Surrogate-model predictions

Task: estimate the ML-predicted HSE06 result for the chlorine-sodium pair (Cl_Si–Naᵢ) in 4H-silicon carbide (P6₃mc) (remark: shallow levels aren't counted).
Answer: (3+/4+) defect level above the top of the valence band 0.17 eV

Task: estimate the ML-HSE06 result for the vacancy-cobalt pair (V_Ga–Coᵢ) in monoclinic gallium oxide (remark: shallow levels aren't counted).
Answer: (1-/0) defect level above the top of the valence band 1.98 eV

Q: What does estimated HSE06 give for the carbon-nitrogen pair (Cᵢ–Nᵢ) in C (carbon) (Fd3̄m) (remark: shallow levels aren't counted)?
A: The (1-/0) defect level above the top of the valence band is 3.65 eV.

Task: estimate the ML-predicted HSE06 result for the nitrogen-zirconium pair (NSe–ZrW) in 2H-tungsten diselenide (remark: shallow levels aren't counted).
Answer: (1-/0) defect level above the top of the valence band 0.1 eV